Within ML-r2SCAN with HSE06 band edges, the NbAu2/InAlP2(001) metal-semiconductor junction (remark: this method failed a lab check) is found to have an electron injection barrier of 1.14 eV. the (10-10) sodium orthovanadate surface [P63mc, no. 186] was studied in ML-r²SCAN, where its ionization energy equals 5.09 eV. Within ML-r2SCAN and r2SCAN+rVV10, MgCaSe2 [R-3m] is found to have an optical dielectric constant of 5.43. Within ML-r2SCAN+rVV10, amorphous In78Hf13Ta9 oxide (remark: a learned potential made the glass) is found to have a Young's modulus E of 111 GPa. Within ML-r2SCAN+rVV10, amorphous Hf39La28Al24Si9 oxide (remark: a learned potential made the glass) is found to have a ρ of 6.60 g cm⁻³. Within ML-r²SCAN, Ru3Ta2Lu4O17 [P-1, no. 2] (300 K) is found to have a lattice thermal conductivity κ_pure of isotopically pure material of 4.1 W/(m K). the Ni4B3/AlAs(001) metal-semiconductor junction was studied in ML-r²SCAN, where its specific interfacial energy equals 1.33 J m-2. Within ML-HSE, a vacant P site (Va_P) in magnesium pyrophosphate [P-1, no. 2] (remark: further charges may be stable) is found to have a (0/-) level relative to the valence band maximum of 2.76 eV.